1. (10-14)-oriented Sc4As3Te surface [No. 194]: ML-r2SCAN isotropic surface stress f (tensile positive) 0.97 N/m
2. Ba-Pt-Ga compound BaPtGa [No. 198], (201) slab: ML-r2SCAN isotropic surface stress f (tensile positive) 0.35 N/m
3. Er-Ir-Hf compound ErIrHf2 [No. 71], (100) slab: ML-r2SCAN isotropic surface stress f (tensile positive) 1.61 N/m
4. (10-10)-oriented lanthanum fluorocarbonate surface [No. 189]: ML-r2SCAN isotropic surface stress f (tensile positive) 0.38 N/m
5. Ta3HgN [Cmcm], (100) surface: ML-r2SCAN isotropic surface stress f (tensile positive) 2.16 N/m
6. Sc-Ga compound Sc3Ga2 [No. 127], (100) slab: ML-r2SCAN isotropic surface stress f (tensile positive) 0.70 N/m
7. Mn3Ga [Pnma], (010) surface: ML-r2SCAN isotropic surface stress f (tensile positive) 0.96 N/m
8. (10-10)-oriented TiMn2 Laves phase surface: ML-r2SCAN isotropic surface stress f (tensile positive) -0.13 N/m